SrSn0.5Ti0.5O3/NaSbO3 on PbTiO3(001) by an ML model of a dielectric-dependent hybrid + SOC (remark: this method failed a lab check) -> conduction band lineup (second layer measured from the first layer) -2.7 eV